| compound | space group | system | method | remark | result |
|---|---|---|---|---|---|
| Pt$_{8}$MoY$_{2}$ | No. 12 | - | ML-r²SCAN | - | plasma energy ħω_p 2.65 eV |
| La$_{8}$Te$_{10}$Ir$_{5}$Rh$_{3}$ | No. 215 | - | ML-r²SCAN+rVV10 | - | formation energy per atom -1.16 eV per atom |
| Ni$_{2}$Ca$_{2}$Si | No. 15 | - | ML-r²SCAN | - | plasma energy ħω_p 3.01 eV |
| Al$_{2}$Li$_{6}$N | No. 123 | - | ML-PBEsol with spin–orbit coupling | - | ρ(300 K) 12.8 μΩ-cm |
| a-BCN (atomic ratio B:C:N = 25:68:7, mass density 2.802 g cm⁻³) | - | - | ML-r²SCAN+rVV10 | a learned potential made the glass | E 466 GPa |
| YTlS$_{2}$ | No. 154 | - | ML-r²SCAN | - | electron band mass 0.92 m0 |
| Mg$_{2}$B$_{25}$ | No. 118 | - | ML-r²SCAN | - | shear modulus of elasticity 184 GPa |
| AlCo$_{3}$Fe$_{4}$ | No. 127 | - | ML-r²SCAN | - | bulk modulus B$_{0}$ 185 GPa |
| a-AsTeSe (atomic ratio As:Te:Se = 12:55:33) | - | - | ML-HSE | a learned potential made the glass | estimated E$_{gap}$ (excl. tail states) 1.38 eV |
| amorphous Si51Ta42Al7 oxynitride with 30% N | - | - | ML-r²SCAN | a learned potential made the glass | formation energy -2.27 eV per atom |
| AsBa<sub>2</sub>Br | No. 39 | - | ML-r²SCAN+rVV10 | - | r2SCAN-BTE orientationally averaged lattice thermal conductivity at 300 K in the isotopically pure limit 1.46 W/m·K |
| Ga$_{6}$ZnAl$_{2}$Ti$_{6}$O$_{25}$ | No. 148 | - | ML-r²SCAN, quasi-harmonic to first order | - | direction-averaged linear expansion coefficient α$_{L}$(300 K) computed with the r2SCAN functional 7.1 ×10⁻⁶ K⁻¹ |
| ML SnO in contact with ZrN(100) | - | - | ML-r²SCAN+rVV10 with HSE06 band edges | this method failed a lab check | Φ$_{Bn}$ 1.14 eV |
| LaGe on 4H-SiC(0001) | - | - | ML-r²SCAN | - | γ$_{int}$ 1.79 J m⁻² |
| C$_{8}$H$_{12}$O$_{3}$ | No. 2 | - | ML-r²SCAN0 | - | ε$_{∞}$ 2.42 |
| platinum (Pt) | No. 194 | hafnium dissolved at low concentration | ML-r²SCAN | - | solution energy referenced to the solute's elemental chemical potential -4.39 eV |
| HfS$_{2}$(0001)/FeAl$_{3}$Si$_{2}$(001) | - | - | ML-r²SCAN+rVV10 | this method failed a lab check | ideal work of separation 0.94 J m⁻² |
| Cd2Te3F2Br2 | P21/m | - | ML-r²SCAN+D4 | - | shear modulus of elasticity 10.1 GPa |
| amorphous SiO$_{2}$/HfO$_{2}$ gate stack with 50% Ge–50% Pa oxide dipole layer | - | - | ML-r²SCAN | a learned potential made the glass; this method failed a lab check; the HfO2 is largely crystalline | V$_{t}$ shift -0.181 V |
| Ba2SeS | R-3m | - | ML-r²SCAN+rVV10 | - | bulk modulus B$_{0}$ 43.1 GPa |
| ZnY$_{2}$O$_{4}$ | No. 64 | - | ML-r²SCANh | - | static ε$_{r}$ 22.0 |
| MnMg$_{4}$S$_{5}$ | No. 82 | $\mathrm{V_{Mg}}$ migration, ion charge: 2, path: the easiest | ML-r²SCAN+rVV10 on a learned potential's paths | - | diffusion barrier 0.82 eV |
| crystalline Hf$_{3}$TiN$_{4}$/a-SiO$_{2}$ interface | - | - | ML-r²SCAN | a learned potential made the glass; this method failed a lab check | EWF 4.75 eV |
| CaSc2O4 | P-6 | - | ML-r²SCAN | - | electron band mass 1.08 m0 |
| Sc$_{2}$CeCs$_{2}$Se$_{6}$ | No. 12 | nickel-on-scandium substitution, under the most favorable growth conditions for the defect | ML-r²SCAN with HSE06 band edges | further charges may be stable | formation energy (E$_{F}$ = E$_{g}$/2) 0.99 eV |
| CuPu$_{8}$Na$_{7}$Rb$_{16}$O$_{32}$ | No. 8 | - | ML-r²SCAN | - | hole effective mass 23.4 m0 |
| Hf$_{5}$Si$_{3}$ on a Si(110) substrate, with Sb segregated at the interface | - | - | ML-r²SCAN | - | γ$_{int}$ 1.04 J m⁻² |
| Tl solute in Cu at 750 K | - | - | ML-r²SCAN | - | grain boundary segregation free energy -0.73 eV |
| In0.1875Al0.125Ga0.6875As/Al0.75Ga0.25P on AlP(001) | - | - | ML-HSE06 with spin–orbit coupling | this method failed a lab check | conduction band step from In$_{0.1875}$Al$_{0.125}$Ga$_{0.6875}$As to Al$_{0.75}$Ga$_{0.25}$P -0.23 eV |
| Cu$_{4}$Hf$_{6}$Sb$_{6}$Te$_{5}$ | No. 174 | - | ML-HSE | - | estimated electronic band gap 0.00 eV |
| Os$_{3}$MnNd$_{5}$O$_{16}$(112) surface | No. 2 | from the bulk band edges | ML-r²SCAN+U | 4f levels left out | ionisation energy 5.15 eV |
| nickel(II) telluride (NiTe) | No. 216 | diffusion of interstitial nickel, ion charge: 2, path: the easiest | ML-r²SCAN on a learned potential's paths | - | diffusion barrier 0.43 eV |